Machine-learning estimates, not calculations

Compound; Space group; System; Method; Remark; Result
alpha-Al2O3; R-3c; nearest-neighbor pair of a tellurium atom occupying an oxygen site and sulfur in place of one oxygen atom; surrogate HSE06; shallow levels aren't counted; E(+1/0) − E_VBM 2.51 eV
diamond-cubic Ge; -; Sn_Ge-C_i pair; ML-predicted HSE06; -; stabilization energy of the pair in Sn_Ge(0) + C_i(+1) → Sn_Ge–C_i(+1) 0.22 eV
monoclinic ZrO2; P21/c; nearest-neighbour pair of substitutional Hf on the Zr site and In on the Zr sublattice; ML-HSE06; -; binding energy for Hf_Zr(0) + In_Zr(-1) → Hf_Zr–In_Zr(-1) 0.01 eV
HfZrO4; Pc; 1NN complex of P at a site normally held by Hf with the Cr_i defect, an ordered alloy; ML-estimated HSE06; shallow levels aren't counted; +5/+4 level below the conduction band minimum 4.2 eV
wurtzite GaN; -; Mg_Ga substitution next to Na substituting for Ga; ML-HSE06; -; energy lowering upon pairing, Mg_Ga(-1) + Na_Ga(-1) → Mg_Ga–Na_Ga(-2) -0.18 eV
rock-salt MgO; -; N at a site normally held by O in the first coordination shell of the Sb_Mg substitutional defect; estimated HSE06; shallow levels aren't counted; ε(+2/+1) referenced to the valence band edge 3.62 eV
4H-SiC; P63mc; nearest-neighbor pair of a carbon interstitial and silver substituting for carbon; ML-HSE06; -; pair binding energy (Ag_C(-1) + C_i(0) → Ag_C–C_i(-1)) 2.77 eV
ZB GaAs; -; nearest-neighbor pair of interstitial K and As at a Ga site; ML-predicted HSE06; -; complex binding energy with E_F at the conduction band's bottom 0.37 eV